Machine-learning estimates for real and hypothetical materials (not simulated directly).

With ML-r2SCAN+rVV10, we obtain for the TiAl(101)/WSi2(101) (molybdenum disilicide type) interface an interfacial spacing d of 1.9 angstrom.

Calculations on the Au(111)/Zr-terminated CaZrO3(010) (orthorhombic perovskite type) interface with ML-r2SCAN+rVV10 yield an interfacial spacing d of 2.3 angstrom.